Values estimated by a neural network for known or invented materials

When amorphous Zr/Y-doped HfO₂ (18 cation % Zr and 3 cation % Y) is calculated with ML-r²SCAN+rVV10 (remark: a learned potential made the glass), the E-modulus is 148 GPa. When amorphous As61Ge12S27 is calculated with ML-r²SCAN+rVV10 (remark: a learned potential made the glass), the E-modulus is 25.6 GPa. When amorphous iron-cobalt-zirconium alloy (61 at.% Fe, 29 at.% Co and 10 at.% Zr) is calculated with ML-r²SCAN (remark: a learned potential made the glass; the modulus is about 15% above a fully relaxed glass's), the E-modulus is 142 GPa. We ran ML-r²SCAN+rVV10 on amorphous thallium-germanium-silicon-selenium (22 at.% Tl, 25 at.% Ge, 10 at.% Si and 43 at.% Se) (remark: a learned potential made the glass) and found that its E-modulus is 24.5 GPa. We ran ML-r²SCAN on amorphous nickel-iron-hafnium-tantalum alloy (40 at.% Ni, 30 at.% Fe, 19 at.% Hf and 11 at.% Ta) (remark: a learned potential made the glass; the modulus is about 15% above a fully relaxed glass's) and found that its E-modulus is 125 GPa. We ran ML-r²SCAN+rVV10 on a-Al₁₆.₇Y₁₅.₁La₅.₃Ba₃.₇O₅₉.₃ (remark: a learned potential made the glass) and found that its E-modulus is 97 GPa. When a-Si₁₈.₅Sc₁₇.₈O₆₃.₇ is calculated with ML-r²SCAN+rVV10 (remark: a learned potential made the glass), the E-modulus is 91 GPa. We ran ML-r²SCAN+rVV10 on amorphous zirconium-germanium-arsenic-sulfur (75 at.% Zr, 6 at.% Ge, 6 at.% As and 13 at.% S) (remark: a learned potential made the glass) and found that its E-modulus is 103 GPa. When amorphous yttrium-tungsten-phosphorus alloy (55 at.% Y, 34 at.% W and 11 at.% P) is calculated with ML-r²SCAN (remark: a learned potential made the glass; the modulus is about 15% above a fully relaxed glass's), the E-modulus is 69 GPa. When amorphous iron-tantalum-boron alloy (77 at.% Fe, 5 at.% Ta and 18 at.% B) is calculated with ML-r²SCAN (remark: a learned potential made the glass; the modulus is about 15% above a fully relaxed glass's), the E-modulus is 170 GPa. We ran ML-r²SCAN+rVV10 on amorphous La-doped ZrO₂ (18 cation % La) (remark: a learned potential made the glass) and found that its E-modulus is 126 GPa. We ran ML-r²SCAN+rVV10 on a-Si₁₈B₁₅.₅Al₈.₄O₃₀.₈N₂₇.₃ (remark: a learned potential made the glass) and found that its E-modulus is 127 GPa. We ran ML-r²SCAN+rVV10 on amorphous Cu72Si28 oxide (remark: a learned potential made the glass) and found that its E-modulus is 69 GPa. When a-Si₃₆.₄Zr₄O₁₆.₇N₄₂.₉ is calculated with ML-r²SCAN+rVV10 (remark: a learned potential made the glass), the E-modulus is 195 GPa. We ran ML-r²SCAN+rVV10 on a-Hf₂₀.₉Ta₆.₆Al₅.₆O₆₆.₈ (remark: a learned potential made the glass) and found that its E-modulus is 140 GPa. When a-In₂₀.₁Ga₇.₆Hf₅.₃Sn₄.₉O₆₂ is calculated with ML-r²SCAN+rVV10 (remark: a learned potential made the glass), the E-modulus is 117 GPa. When amorphous N45Zn35B20 oxide is calculated with ML-r²SCAN+rVV10 (remark: a learned potential made the glass), the E-modulus is 51.2 GPa. We ran ML-r²SCAN+rVV10 on amorphous silver-tellurium-selenium (17 at.% Ag, 69 at.% Te and 14 at.% Se) (remark: a learned potential made the glass) and found that its E-modulus is 26.6 GPa. When amorphous Ga62Si25Zn13 oxide is calculated with ML-r²SCAN+rVV10 (remark: a learned potential made the glass), the E-modulus is 91 GPa. When amorphous germanium-tellurium-selenium (23 at.% Ge, 28 at.% Te and 49 at.% Se) is calculated with ML-r²SCAN+rVV10 (remark: a learned potential made the glass), the E-modulus is 15.7 GPa. When amorphous Zn51Si25Ga24 oxide is calculated with ML-r²SCAN+rVV10 (remark: a learned potential made the glass), the E-modulus is 86 GPa. When amorphous nickel-zirconium alloy (89 at.% Ni and 11 at.% Zr) is calculated with ML-r²SCAN (remark: a learned potential made the glass; the modulus is about 15% above a fully relaxed glass's), the E-modulus is 126 GPa. When a-Si₀.₆₉C₀.₃₁:H (42 at.% H, 2.208 g/cm3) is calculated with ML-r²SCAN+rVV10 (remark: a learned potential made the glass), the E-modulus is 103 GPa. When amorphous tantalum-nickel alloy (63 at.% Ta and 37 at.% Ni) is calculated with ML-r²SCAN (remark: a learned potential made the glass; the modulus is about 15% above a fully relaxed glass's), the E-modulus is 146 GPa.